Estimates, from a fitted model

Table. ML-estimated energy gap [eV].
Zr2N2O is 2.89
CaCo2P2O8 is 3.85
K0.88Ti1.2Al2.8O8 is 3.95
As0.75Sb0.25 (Cmce, no. 64) is 0.35
SnAlBS4 (Pnma, no. 62) is 2.50
Fe0.4Sr0.6Se is 1.05
GaSe0.05S0.95 is 2.57
BaLa1.9Nd0.1BeO5 is 5.32
C6H5O2N2Cl0.85F0.15 is 3.18
C2/m RbAuBr0.12I2.88 is 1.08
LiZn2P3O10 is 6.54
SiTe2As2Se is 0.85
LiGa0.5In0.5Te2 is 1.82
NaFeSe2O6 (Pbca, no. 61) is 2.54
Ca3Ge2B6O16 is 6.03
Ta2CuBiSe6 is 0.53